Machine-learning estimates, not calculations

With ML-r2SCAN+rVV10, we obtain for a cubic ZnS(110)/monoclinic YTaO4(001) stack a separation work of 0.67 J m⁻².
Calculations on a tetragonal TaAs(001)/orthorhombic W2C(010) stack with ML-r2SCAN+rVV10 yield a separation work of 4.67 J m⁻².
Calculations on a hexagonal Mg(0001)/tetragonal Co2B(110) stack with ML-r2SCAN+rVV10 yield a separation work of 2.99 J m⁻².
Calculations on a tetragonal MoO2(100)/tetragonal La2O2Te(101) stack with ML-r2SCAN+rVV10 (remark: this method failed a lab check: work of separation) yield a separation work of 0.95 J m⁻².
With ML-r2SCAN+rVV10, we obtain for an orthorhombic Cu2MgSiSe4(110)/rhombohedral ScAlCO(01-12) stack a separation work of 0.94 J m⁻².
Calculations on a tetragonal MoO2(101)/tetragonal Ti5Te4(110) stack with ML-r2SCAN+rVV10 yield a separation work of 1.43 J m⁻².
With ML-r2SCAN+rVV10, we obtain for a hexagonal InGaO3(0001)/orthorhombic PtF4(110) stack a separation work of 1.73 J m⁻².
Calculations on a hexagonal YSi2(10-11)/cubic CuBr(111)A stack with ML-r2SCAN+rVV10 (remark: this method failed a lab check: work of separation) yield a separation work of 0.95 J m⁻².
Calculations on an orthorhombic NiB(010)/cubic Mo3Si(110) stack with ML-r2SCAN+rVV10 yield a separation work of 3.93 J m⁻².
With ML-r2SCAN+rVV10, we obtain for a hexagonal Na3Sb(10-10)/orthorhombic YAlO3(110) stack a separation work of 1.06 J m⁻².
Calculations on Cmc21 SrBi2Ta2O9(100) on Pm-3m K3OI(100) with ML-r2SCAN+rVV10 yield a separation work of 1.95 J m⁻².
With ML-r2SCAN+rVV10, we obtain for a Rh(111)/CuAl2-type Ta2B(101) stack (remark: this method has passed no lab check, and failed one on pairs that react) an ideal work of separation (W_sep) of 5.53 J m⁻².
Calculations on a rhombohedral Te4O9(0001)/tetragonal Ca4As2O(101) stack with ML-r2SCAN+rVV10 yield a separation work of 0.98 J m⁻².
Calculations on a trigonal SrMg2Bi2(10-11)/monoclinic MgWO4(010) stack with ML-r2SCAN+rVV10 yield a separation work of 0.54 J m⁻².
With ML-r2SCAN+rVV10, we obtain for Pnma Nb2C(100) on P42/mnm NiF2(110) (remark: this method failed a lab check: work of separation) a separation work of 1.59 J m⁻².
Calculations on a hexagonal ZnO(0001)B/orthorhombic InGaN2(010) [wurtzite (10-10)] stack with ML-r2SCAN+rVV10 yield a separation work of 2.4 J m⁻².
With ML-r2SCAN+rVV10, we obtain for a hexagonal YSi2(11-20)/cubic Au(110) stack a separation work of 2.52 J m⁻².
With ML-r2SCAN+rVV10, we obtain for a cubic YPt2(110)/hexagonal Cr2AlC(0001) stack a separation work of 4.02 J m⁻².
Calculations on a cubic Fe3Si(110)/trigonal Ni2In3(01-11) stack with ML-r2SCAN+rVV10 yield a separation work of 2.45 J m⁻².
Calculations on a rhombohedral RbHoS2(11-20)/rhombohedral KNdTe2(0001) stack with ML-r2SCAN+rVV10 yield a separation work of 0.4 J m⁻².
Calculations on Pm-3m RbCaF3(110) on F-43m SiC(110) with ML-r2SCAN+rVV10 yield a separation work of 1.65 J m⁻².
Calculations on a tetragonal Ir3Si(110)/hexagonal Ru(0001) stack with ML-r2SCAN+rVV10 yield a separation work of 5.48 J m⁻².
Calculations on a cubic MgCu2(111)/orthorhombic Ag2BaSnSe4(010) stack with ML-r2SCAN+rVV10 (remark: this method failed a lab check: work of separation) yield a separation work of 1.38 J m⁻².
Calculations on I-43m Pd16S7(110) on F-43m ScPdSb(110) with ML-r2SCAN+rVV10 (remark: this method failed a lab check: work of separation) yield a separation work of 2.66 J m⁻².
Calculations on a cubic Cu(111)/hexagonal LiO(10-12) stack with ML-r2SCAN+rVV10 (remark: this method failed a lab check: work of separation) yield a separation work of 1.52 J m⁻².
With ML-r2SCAN+rVV10, we obtain for a cubic CoSi2(110)/cubic InAs(110) stack (remark: this method failed a lab check: work of separation) a separation work of 1.44 J m⁻².
With ML-r2SCAN+rVV10, we obtain for a hexagonal Zn(0001)/rhombohedral GeSb2Te4(0001) stack (remark: this method failed a lab check: work of separation) a separation work of 0.51 J m⁻².
With ML-r2SCAN+rVV10, we obtain for a tetragonal TaNi2(001)/cubic CdTe(110) stack (remark: this method failed a lab check: work of separation) a separation work of 2.07 J m⁻².
Calculations on a GaSe(0001) (P-6m2)/tetragonal BiOCl(001) stack with ML-r2SCAN+rVV10 yield a separation work of 0.19 J m⁻².
With ML-r2SCAN+rVV10, we obtain for a Ni(001)/δ-MoN-type MoN(0001) stack (remark: this method has passed no lab check, and failed one on pairs that react) an ideal work of separation (W_sep) of 3.9 J m⁻².
Calculations on a V(110)/shcherbinaite-type V2O5(001) stack with ML-r2SCAN+rVV10 (remark: this method failed a lab check: a work of adhesion's change between two substrates) yield an ideal work of separation (W_sep) of 3.83 J m⁻².
With ML-r2SCAN+rVV10, we obtain for a hexagonal Co(0001)/tetragonal Ta2Ni(110) stack a separation work of 5.15 J m⁻².